* BaY2Rb2F10 (I4/mmm), at 300 K: ML-r2SCAN median mean free path (MFP) of heat-conducting phonons 13 nm
* trigonal CaAl2SiO3N2 (P3, #143): ML-r2SCAN abs(d_h) 1.1 pC/N
* orthorhombic CsRb2F3 (cesium rubidium fluoride) (Immm, #71): ML-r2SCAN with spin–orbit coupling k-linear spin-splitting coefficient of the valence band 0.000 eV Å
* tetragonal MoNi12Sb3 (molybdenum nickel antimonide) (P4/mmm, #123): ML-r2SCAN spin-orbit-corrected cohesive energy E_coh 4.3 eV per atom